amorphous Cu49B21Ni23Ta7 / ML-DFT (r2SCAN) (remark: a learned potential made the glass) / density: 9.29 g/cm³
amorphous In73Sn23Ge4 oxide / ML-r2SCAN+rVV10 (remark: a learned potential made the glass) / density: 6.74 g/cm³
non-crystalline HfO2-La2O3-TiO2 (molar ratio 68.6:18.3:13) / ML-r2SCAN+rVV10 (remark: a learned potential made the glass) / density: 7.80 g/cm³
non-crystalline Si71Zr18Co11 / ML-DFT (r2SCAN) (remark: a learned potential made the glass) / density: 4.89 g/cm³
non-crystalline TiO2-Nb2O5 (molar ratio 91.3:8.7) / ML-r2SCAN+rVV10 (remark: a learned potential made the glass) / density: 4.07 g/cm³
amorphous Al56La27Zn17 oxynitride with 50% N / ML-r2SCAN+rVV10 (remark: a learned potential made the glass) / density: 4.61 g/cm³
non-crystalline ZrO2-La2O3 (molar ratio 98:2) / ML-r2SCAN+rVV10 (remark: a learned potential made the glass) / density: 5.56 g/cm³
amorphous Fe49Cu16Pb20Hf15 / ML-DFT (r2SCAN) (remark: a learned potential made the glass) / density: 10.28 g/cm³
amorphous Si79Zr21 oxynitride with 67% N / ML-r2SCAN+rVV10 (remark: a learned potential made the glass) / density: 3.49 g/cm³
non-crystalline Si0.76Hf0.24O0.62N0.92 / ML-r2SCAN+rVV10 (remark: a learned potential made the glass) / density: 4.63 g/cm³
non-crystalline Al2O3-HfO2-ZrO2 (molar ratio 25:45:30) / ML-r2SCAN+rVV10 (remark: a learned potential made the glass) / density: 6.37 g/cm³
non-crystalline Te54Se32In14 / ML-r2SCAN+rVV10 (remark: a learned potential made the glass) / density: 5.52 g/cm³
non-crystalline HfO2-TiO2-ZrO2 (molar ratio 51:28:21) / ML-r2SCAN+rVV10 (remark: a learned potential made the glass) / density: 7.20 g/cm³
non-crystalline HfO2-Al2O3-ZrO2 (molar ratio 57:16.3:26.7) / ML-r2SCAN+rVV10 (remark: a learned potential made the glass) / density: 7.14 g/cm³
non-crystalline SrO-GeO2 (molar ratio 54:46) / ML-r2SCAN+rVV10 (remark: a learned potential made the glass) / density: 4.52 g/cm³
non-crystalline Ga2O3-SiO2-GeO2 (molar ratio 49.3:31.3:19.4) / ML-r2SCAN+rVV10 (remark: a learned potential made the glass) / density: 4.32 g/cm³
a-Fe60W22B18 / ML-DFT (r2SCAN) (remark: a learned potential made the glass) / density: 10.89 g/cm³
non-crystalline Se50As27Pb23 / ML-r2SCAN+rVV10 (remark: a learned potential made the glass) / density: 5.70 g/cm³
non-crystalline Se43Ge35Si22 / ML-r2SCAN+rVV10 (remark: a learned potential made the glass) / density: 4.14 g/cm³
non-crystalline Te40Pb38Se13As9 / ML-r2SCAN+rVV10 (remark: a learned potential made the glass) / density: 6.77 g/cm³
non-crystalline B2O3-TeO2 (molar ratio 70.9:29.1) / ML-r2SCAN+rVV10 (remark: a learned potential made the glass) / density: 2.82 g/cm³
non-crystalline In2O3-GeO2-ZrO2 (molar ratio 27.4:44.6:28) / ML-r2SCAN+rVV10 (remark: a learned potential made the glass) / density: 5.69 g/cm³
a-Ba77B23 / ML-DFT (r2SCAN) (remark: a learned potential made the glass) / density: 4.38 g/cm³
non-crystalline TiO2-HfO2 (molar ratio 57:43) / ML-r2SCAN+rVV10 (remark: a learned potential made the glass) / density: 6.46 g/cm³